Surrogate-model predictions

compound & theory & remark & work of interfacial separation [J/m2] \\
\hline
orthorhombic Sr3Sn2O7 (100) covered by orthorhombic Nb2C (011) & ML-predicted r2SCAN+rVV10 & this method failed a lab check: work of separation & 1.52 \\
cubic Ca3BiN (100) covered by tetragonal VNi3 (001) & ML-predicted r2SCAN+rVV10 & this method failed a lab check: work of separation & 2.12 \\